Estimates for ideal, clean interfaces

Formula	Functional	Remark	Work of separation W_sep [J m⁻²]
Fd-3m ZrW2(100) on Pm-3n Nb3Ge(100)	ML-predicted r2SCAN+rVV10	-	5.85
Cmcm ScGe(010) on Pm-3n Nb3Ge(111)	ML-predicted r2SCAN+rVV10	-	2.78
Pt(100) (Fm-3m)/HoTl(110) (Pm-3m) interface	ML-predicted r2SCAN+rVV10	-	4.59
Ti2GaC(10-10) (P63/mmc)/ZnCl2(010) (Pna21) interface	ML-predicted r2SCAN+rVV10	this method failed a lab check: work of separation	0.93
P63/mmc Ti3Al(10-10) on P63/mmc Zr2InN(0001)	ML-predicted r2SCAN+rVV10	-	3.92
Co2B(211) (I4/mcm)/ErMg(100) (Pm-3m) interface	ML-predicted r2SCAN+rVV10	-	3.68
P4/mmm TaRu(101) on P4/nmm LaOCl(001)	ML-predicted r2SCAN+rVV10	this method failed a lab check: work of separation	0.63
KMgF3(100) (Pm-3m)/KN3(112) (I4/mcm) interface	ML-predicted r2SCAN+rVV10	-	0.5
ScPd3(110) (Pm-3m)/ZnGa2O4(100) (Fd-3m) interface	ML-predicted r2SCAN+rVV10	this method failed a lab check: work of separation	2.96
LaMg2(110) (Fd-3m)/TaN(11-20) (P-62m) interface	ML-predicted r2SCAN+rVV10	-	3.01
TiRu(110) (Pm-3m)/CdZnTe2(112) (P-4m2) [zincblende (110)] interface	ML-predicted r2SCAN+rVV10	this method failed a lab check: work of separation	2.11
ZrSe2(0001) (P-3m1)/AgCl(110) (Fm-3m) interface	ML-predicted r2SCAN+rVV10	-	0.4